Machine-learning estimates for possibly hypothetical materials

Au6MgZn (#123) was studied in ML-r2SCAN, where its resistivity times mean free path equals 9.5 ×10⁻¹⁶ Ω m².

Within ML-r2SCAN, AsCo5Rh6 (#71) is found to have a resistivity times mean free path of 13.3 ×10⁻¹⁶ Ω m².

NiO9Sr3Tc2 (#164) was studied in ML-r2SCAN+U, where its resistivity times mean free path equals 86 ×10⁻¹⁶ Ω m².

Within ML-r2SCAN, BaIn2Mg9 (#141) is found to have a resistivity times mean free path of 28.2 ×10⁻¹⁶ Ω m².

Within ML-r2SCAN, Ag2Nb9Po3 (#44) is found to have a resistivity times mean free path of 25.3 ×10⁻¹⁶ Ω m².

As3Ga12Nb40P9 (#12) was studied in ML-r2SCAN, where its resistivity times mean free path equals 28.1 ×10⁻¹⁶ Ω m².

Within ML-r2SCAN, La5MgNi4 (#59) is found to have a resistivity times mean free path of 22.2 ×10⁻¹⁶ Ω m².

C2GeO4Sb (#187) was studied in ML-r2SCAN, where its resistivity times mean free path equals 38.1 ×10⁻¹⁶ Ω m².